Within ML-r2SCAN, quasi-harmonic to first order, SrAs (space group I-42d) is found to have a mean linear thermal expansion coefficient at room temperature from r2SCAN of 15 ×10⁻⁶ K⁻¹.
Within ML-r2SCAN, quasi-harmonic to first order, HfNiO3 (space group P21/c, no. 14) is found to have a mean linear thermal expansion coefficient at room temperature from r2SCAN of 7 ×10⁻⁶ K⁻¹.
Within ML-r2SCAN, quasi-harmonic to first order, BaScON (space group Pmmn, no. 59) is found to have a mean linear thermal expansion coefficient at room temperature from r2SCAN of 9 ×10⁻⁶ K⁻¹.
CuGeSeTe (space group R3m) was studied in ML-r2SCAN+rVV10, quasi-harmonic to first order, where its mean linear thermal expansion coefficient at room temperature from r2SCAN equals 10 ×10⁻⁶ K⁻¹.